Estimates for ideal, clean interfaces

P63/mmc Ru(10-11) on Fm-3m KCl(110)
functional: ML-r²SCAN+rVV10
remark: this method failed a lab check: work of separation
ideal work of separation (W_sep): 0.61 J m-2

Cmcm SrSn(010) on P63/mmc Co(0001)
functional: ML-r²SCAN+rVV10
ideal work of separation (W_sep): 1.67 J m-2

zircon-type tantalum borate (100) deposited on cubic silver bromide (110)
functional: ML-r²SCAN+rVV10
ideal work of separation (W_sep): 1.09 J m-2

Ba(110) on BaF2(111) (fluorite structure)
functional: ML-r²SCAN+rVV10
remark: this method failed a lab check: a work of adhesion's change between two substrates
separation work: 0.44 J m-2

I41/amd Zr9S2(001) on P4/mbm Nb3Si2(100)
functional: ML-r²SCAN+rVV10
ideal work of separation (W_sep): 3.92 J m-2

orthorhombic Ag₂GeS₃(100) deposited on rhombohedral SrNiF₆(101̄0)
functional: ML-r²SCAN+rVV10
ideal work of separation (W_sep): 0.42 J m-2

calcium(001)–delafossite-structured PdCoO₂(011̄1) interface
functional: ML-r²SCAN+rVV10
remark: this method has passed no lab check, and failed one on pairs that react
separation work: 3.28 J m-2

lead(111)–wurtzite-structured zinc oxide (101̄0) interface
functional: ML-r²SCAN+rVV10
remark: this method failed a lab check: a work of adhesion's change between two substrates
separation work: 0.77 J m-2

Fm-3m TiN(100) on R-3m CaCN2(01-12)
functional: ML-r²SCAN+rVV10
remark: this method failed a lab check: work of separation
ideal work of separation (W_sep): 0.8 J m-2

hexagonal ruthenium(0001) deposited on orthorhombic indium(I) iodide (001)
functional: ML-r²SCAN+rVV10
remark: this method failed a lab check: work of separation
ideal work of separation (W_sep): 1.3 J m-2

tetragonal silver gallium sulfide (101) deposited on orthorhombic lanthanum yttrium oxide (001)
functional: ML-r²SCAN+rVV10
ideal work of separation (W_sep): 1.41 J m-2

413 MAX phase AlTi₄N₃(0001) deposited on α2-Ti₃Al(202̄1)
functional: ML-r²SCAN+rVV10
ideal work of separation (W_sep): 4.56 J m-2

cubic scandium trialuminide (111) deposited on hexagonal potassium phosphide (0001)
functional: ML-r²SCAN+rVV10
remark: this method failed a lab check: work of separation
ideal work of separation (W_sep): 0.7 J m-2

bcc niobium(110) deposited on cubic YZn(100)
functional: ML-r²SCAN+rVV10
ideal work of separation (W_sep): 3.12 J m-2

orthorhombic Ta₅B₆(010) deposited on orthorhombic SrCaGe(100)
functional: ML-r²SCAN+rVV10
remark: this method failed a lab check: work of separation
ideal work of separation (W_sep): 1.4 J m-2

fcc aluminum(110) deposited on orthorhombic osmium diphosphide (001)
functional: ML-r²SCAN+rVV10
remark: this method failed a lab check: work of separation
ideal work of separation (W_sep): 2.64 J m-2

trigonal IrGe₄(101̄1) deposited on CsCl-type YbIn(110)
functional: ML-r²SCAN+rVV10
ideal work of separation (W_sep): 1.89 J m-2

cubic SrPd₂(111) deposited on fcc copper(111)
functional: ML-r²SCAN+rVV10
ideal work of separation (W_sep): 2.16 J m-2

cubic HoTl(110) deposited on monoclinic Ni₃Sn₄(100)
functional: ML-r²SCAN+rVV10
ideal work of separation (W_sep): 2.68 J m-2

orthorhombic iridium monosilicide (101) deposited on rhombohedral sodium nitrate (0001)
functional: ML-r²SCAN+rVV10
remark: this method failed a lab check: work of separation
ideal work of separation (W_sep): 1.57 J m-2

tetragonal Hf₃Te₂(001) deposited on orthorhombic SrNbO₃(010)
functional: ML-r²SCAN+rVV10
ideal work of separation (W_sep): 0.87 J m-2

tetragonal iron platinum (001) deposited on monoclinic cobalt monogermanide (100)
functional: ML-r²SCAN+rVV10
ideal work of separation (W_sep): 3.56 J m-2

CsCl-type SmRh(110) deposited on rhombohedral Pt₃Te₄(0001)
functional: ML-r²SCAN+rVV10
ideal work of separation (W_sep): 1.76 J m-2

hexagonal ruthenium(101̄1) deposited on orthorhombic Ca₃SiO(100)
functional: ML-r²SCAN+rVV10
remark: this method failed a lab check: work of separation
ideal work of separation (W_sep): 2.03 J m-2

R32 Ni3S2(10-11) on Fm-3m PbS(110)
functional: ML-r²SCAN+rVV10
remark: this method failed a lab check: work of separation
ideal work of separation (W_sep): 1.04 J m-2

I4/mmm ZrH2(101) on I4/mmm In(001)
functional: ML-r²SCAN+rVV10
ideal work of separation (W_sep): 1.65 J m-2

Fm-3m Pt(100) on Pa-3 PtP2(100)
functional: ML-r²SCAN+rVV10
remark: this method failed a lab check: work of separation
ideal work of separation (W_sep): 3.73 J m-2

tetragonal VNi₃(001) deposited on chalcopyrite magnesium germanium phosphide (101)
functional: ML-r²SCAN+rVV10
remark: this method failed a lab check: work of separation
ideal work of separation (W_sep): 2.78 J m-2

tetragonal titanium aluminide (101) deposited on WC-type zirconium monotelluride (101̄1)
functional: ML-r²SCAN+rVV10
ideal work of separation (W_sep): 2.76 J m-2

cubic TaIr₃(100) deposited on tetragonal lanthanum copper oxyselenide (101)
functional: ML-r²SCAN+rVV10
remark: this method failed a lab check: work of separation
ideal work of separation (W_sep): 2.48 J m-2

P21/c MoO2(010) on P63/mmc Ti3Al(10-10)
functional: ML-r²SCAN+rVV10
ideal work of separation (W_sep): 4.24 J m-2

AlB2-type yttrium disilicide (101̄1) deposited on tetragonal TiGa₃(001)
functional: ML-r²SCAN+rVV10
ideal work of separation (W_sep): 2.42 J m-2